Estimates for ideal, clean interfaces

We ran ML-estimated r2SCAN+rVV10 on a film of Si(111) on SrUO4(01-12) and found that its work of separation is 2.88 J/m2.
We ran ML-estimated r2SCAN+rVV10 on P63/mmc Ta2AlC(0001) on R-3c Ga2O3(01-12) (remark: this method failed a lab check: work of separation) and found that its work of separation is 3.39 J/m2.
We ran ML-estimated r2SCAN+rVV10 on a film of Hf5Si3(10-11) on RbO(011) (remark: this method failed a lab check: work of separation) and found that its work of separation is 0.91 J/m2.
When Fm-3m DyH2(111) on Fm-3m AcH2(111) is calculated with ML-estimated r2SCAN+rVV10, the work of separation is 0.94 J/m2.
When a film of PdS2(001) on BaO2(001) is calculated with ML-estimated r2SCAN+rVV10, the work of separation is 0.48 J/m2.
When a film of Pd(111) on K(110) is calculated with ML-estimated r2SCAN+rVV10, the work of separation is 1.52 J/m2.
When the Sr-terminated SrZrO3(010)/CuZn(110) interface is calculated with ML-estimated r2SCAN+rVV10 (remark: this method failed a lab check: a work of adhesion's change between two substrates), the work of separation is 0.98 J/m2.
We ran ML-estimated r2SCAN+rVV10 on a film of Tc(10-10) on Nb6C5(110) and found that its work of separation is 4.92 J/m2.